Estimates for ideal, clean interfaces

compound  method  remark  work of separation W$_{sep}$ [J m⁻²]
film of PdHg(101) on Pd$_{2}$B(101)  ML-r2SCAN+rVV10  -  2.47
film of Y$_{2}$Si$_{2}$O$_{7}$(010) on CaO$_{2}$(001)  ML-r2SCAN+rVV10  -  0.91
Ta(110)/LaAlO$_{3}$(10$\bar{1}$0)  ML-r2SCAN+rVV10  this method failed a lab check: a work of adhesion's change between two substrates  1.88
film of YMg(100) on NiSi(001)  ML-r2SCAN+rVV10  -  3.46
C2/c BiO2(100) on I4/mcm Ba3SiO5(110)  ML-r2SCAN+rVV10  -  1.48
film of SrY$_{2}$O$_{4}$(100) on Zn$_{2}$V$_{2}$O$_{7}$(110)  ML-r2SCAN+rVV10  -  0.93
film of cubic TaN(100) on SnF$_{3}$(100)  ML-r2SCAN+rVV10  this method failed a lab check: work of separation  0.93
film of Sr$_{2}$SnS$_{4}$(100) on InNbO$_{4}$(110)  ML-r2SCAN+rVV10  -  0.96
film of Zr$_{3}$O(10$\bar{1}$1) on CoAl(110)  ML-r2SCAN+rVV10  -  3.25
P63/mmc Er(10-11) on Im-3m Nb(110)  ML-r2SCAN+rVV10  -  3.1
P63/mcm Hf5Si3(10-10) on Fd-3m Si(110)  ML-r2SCAN+rVV10  this method failed a lab check: work of separation  3.72
Al$_{3}$Sc(111)/B-terminated MgB$_{2}$(10$\bar{1}$4)  ML-r2SCAN+rVV10  this method has passed no lab check, and failed one on pairs that react  1.94